Output of a DFT surrogate for known or invented materials.

Within ML-r²SCAN+rVV10, amorphous Al40Hf40Si20 oxynitride with 10% N (remark: a learned potential made the glass) is found to have a formation energy of -3.15 eV/atom.

Within ML-r²SCAN+rVV10, Ta0.38La0.33Ti0.29O2.025 glass (remark: a learned potential made the glass) is found to have a formation energy of -3.40 eV/atom.

Within ML-r²SCAN+rVV10, 50.4La2O3·20.5Lu2O3·29.1HfO2 glass (remark: a learned potential made the glass) is found to have a formation energy of -3.73 eV/atom.

Within ML-r²SCAN+rVV10, SiMgOxNy glass (Si:Mg = 85:15, O:N = 95:5) (remark: a learned potential made the glass) is found to have a formation energy of -2.84 eV/atom.

Within ML-r²SCAN+rVV10, SiBaAlOxNy glass (Si:Ba:Al = 65:26:9, O:N = 50:50) (remark: a learned potential made the glass) is found to have a formation energy of -2.13 eV/atom.

Hf0.44Sr0.34Al0.22O1.55 glass was studied in ML-r²SCAN+rVV10 (remark: a learned potential made the glass), where its formation energy equals -3.51 eV/atom.

Ge0.46Si0.27Se0.27 glass was studied in ML-r²SCAN+rVV10 (remark: a learned potential made the glass), where its formation energy equals 0.00 eV/atom.

Within ML-r²SCAN+rVV10, La0.42Sb0.51Te0.07 glass (remark: a learned potential made the glass) is found to have a formation energy of -0.95 eV/atom.

amorphous Sn42Al29Hf29 oxide was studied in ML-r²SCAN+rVV10 (remark: a learned potential made the glass), where its formation energy equals -2.70 eV/atom.

amorphous Ge31Si15S34Se20 was studied in ML-r²SCAN+rVV10 (remark: a learned potential made the glass), where its formation energy equals -0.31 eV/atom.

Within ML-r²SCAN+rVV10, 40.8La2O3·33.8CaO·25.4HfO2 glass (remark: a learned potential made the glass) is found to have a formation energy of -3.58 eV/atom.

Within ML-r²SCAN+rVV10, GeLuOxNy glass (Ge:Lu = 81:19, O:N = 87:13) (remark: a learned potential made the glass) is found to have a formation energy of -1.88 eV/atom.